ML-r²SCAN gives ordered Cs2K0.25Rb0.75InAs2 (P21/c, monoclinic) an isotope-pure κph at room temperature, averaged over directions (BTE, r2SCAN) of 0.249 W/mK.